| formula | symmetry | case | functional | remark | result |
|---|---|---|---|---|---|
| amorphous Si65Al35 oxynitride with 41% N | - | - | ML-r²SCAN with HSE06's shift | a learned potential made the glass; this method failed a lab check | estimated Tauc band gap 5.31 eV |
| body-centered cubic W | - | dilute V impurity | ML-r²SCAN | - | solution enthalpy referenced to the pure solute element -0.37 eV |
| Mg₂SSe | P3m1 | Sn_S defect, growth conditions giving the lowest defect formation energy | ML-r²SCAN with HSE06 band edges | further charges may be stable | defect formation energy with E_F halfway between the VBM and CBM 2.88 eV |
| H-terminated diamond(111) with a nickel monophosphide overlayer | - | - | ML-r²SCAN | - | energy per unit interface area 0.35 J m⁻² |
| non-crystalline Co₇₂Ti₁₇B₁₁ | - | - | ML-r²SCAN | a learned potential made the glass | energy of formation -0.06 eV per atom |
| YPO4 | P2/c | - | ML-HSE06 | - | estimated E_g 7.41 eV |
| Ag₂S₃SnTeZn | C2/c | - | ML-r²SCAN+rVV10 | without LO-TO splitting | ω_max(Γ) 340 1/cm |
| BaCa₃O₁₆Sr₁₂ | P1̄ | - | ML-r²SCAN | - | modulus of rigidity (G) 57 GPa |
| orthorhombic InLiS₂ | - | Va_S defect, growth conditions giving the lowest defect formation energy | ML-r²SCAN with HSE06 band edges | further charges may be stable | defect formation energy with E_F halfway between the VBM and CBM 1.21 eV |
| lanthanum(111)–tantalum disilicide (0001) interface | - | - | ML-r²SCAN+rVV10 | this method failed a lab check | ideal work of separation 2.96 J m⁻² |
| Ni₃ThY | I4mm | - | ML-PBEsol + spin-orbit coupling | - | room-temperature resistivity 43.5 μΩ·cm |
| Cs2AuH | Cmcm | (021) surface | ML-r²SCAN+rVV10 | - | surface energy γ 0.22 J m⁻² |